SiO₂/HfO₂ (amorphous, oxide dipole layer with Pm/B = 75/25) was studied in ML-DFT-r2SCAN (remark: a learned potential made the glass; this method failed a lab check; the HfO2 is largely crystalline), where its threshold voltage shift equals -0.450 V. Within ML-DFT-r2SCAN, SiO₂/HfO₂ (amorphous, oxide dipole layer with Zr/Y = 75/25) (remark: a learned potential made the glass; this method failed a lab check; the HfO2 is largely crystalline) is found to have a threshold voltage shift of -0.152 V.